Fm-3m LaTe(100) on Pm-3m Ca3SnO(110) / ML-r²SCAN+rVV10 (remark: this method failed a lab check) / W_sep: 0.66 J m-2
Al2 Ba1 Mg3(101̄1) slab (space group P3m1) / ML-DFT (r2SCAN) / work function Φ: 2.81 eV